| formula | space group | case | method | E_vac − E_VBM [eV] |
|---|---|---|---|---|
| Mg2B2Te5(0001) surface | P-3m1 | - | ML-r2SCAN | 5.02 |
| Ba2BeSb2(100) surface | Ibam | - | ML-r²SCAN+rVV10 | 2.83 |
| K4ZnOSe2(001) surface | P21/c | - | ML-r2SCAN | 3.22 |
| ZnI (zinc monoiodide) | R-3m | (0001) face | ML-r2SCAN | 5.70 |